Estimates from a network trained on simulations for materials that may not exist (not first-principles results).

compound; space group; system; theory; remark; (1+/0) level relative to the valence band maximum [eV]
Ca5SeS4; C2/m; F on S's site; ML-HSE06 hybrid DFT; further charges may be stable; 3.22
GaY3O6; Cmc2_1, #36; V_O center; ML-DD-RSH-CAM; further charges may be stable; 5.18
WZn2O4; C2/c, #15; Re_W center; ML-r²SCAN with HSE06 band edges; further charges may be stable; 0.39
SnBeRb2Te4; Fddd, #70; V_Te center; ML-DD-RSH-CAM; further charges may be stable; 0.63
ZnMg2O3; P-3m1, #164; O_i center; ML-r²SCAN with HSE06 band edges; further charges may be stable; 0.81
Zn4P6ON12; I-43m, #217; Cr_Zn center; ML-HSE06 hybrid DFT; further charges may be stable; 1.79
Mo2AgTl3O8; P-3m1, #164; O_i center; ML-r²SCAN+rVV10 with HSE06 band edges; further charges may be stable; 0.77
Sc2O3; C2/m; Zr on Sc's site; ML-r²SCAN with HSE06 band edges; further charges may be stable; 4.73
Zn2SrBaO2Se2; P3m1, #156; Sc_Sr center; ML-HSE06 hybrid DFT; further charges may be stable; 3.07
Zn2SnSe4; Pnma; Se vacancy; ML-r²SCAN with HSE06 band edges; further charges may be stable; 0.39
scheelite-type calcium tungstate; -; Zr_Ca center; ML-r²SCAN with HSE06 band edges; further charges may be stable; 4.87
Cd4S3Se; P-43m, #215; Eu_Cd center; ML-r²SCAN+rVV10 with HSE06 band edges; further charges may be stable; 0.72
TcO8Se2; C2/m, #12; O_i center; ML-HSE06 hybrid DFT; further charges may be stable; 1.17
GaSbS3; Pnma, #62; Sb_S center; ML-DD-RSH-CAM; further charges may be stable; 1.15
strontium molybdate (SrMoO4); I4_1/a, #88; V_O center; ML-r²SCAN with HSE06 band edges; further charges may be stable; 3.60
TaCa2N3; Cmc2_1, #36; V_Ca center; ML-r²SCAN with HSE06 band edges; further charges may be stable; 0.69
tungsten disulfide (WS2); P6_3/mmc, #194; H_i center; ML-r2SCAN meta-GGA; further charges may be stable; 1.06
SnLa4O7; Pmn2_1, #31; In_Sn center; ML-r²SCAN with HSE06 band edges; further charges may be stable; 1.15
scandium(III) sulfide (Sc2S3); C2/m, #12; Cl_S center; ML-DD-RSH-CAM; further charges may be stable; 2.19
Ge2ON2; Amm2, #38; N_Ge center; ML-DD-RSH-CAM; further charges may be stable; 2.59
AgK2Sb; Cmcm, #63; S_Sb center; ML-HSE06 hybrid DFT; further charges may be stable; 1.58
Ca2TeO5; P21/c; O vacancy; ML-DD-RSH-CAM; further charges may be stable; 3.46
Sb3AsTe6; P2_1/m, #11; As_i center; ML-HSE06 hybrid DFT; further charges may be stable; 0.32
Al7ScN8; Cm, #8; C_N center; ML-HSE06 hybrid DFT; further charges may be stable; 0.89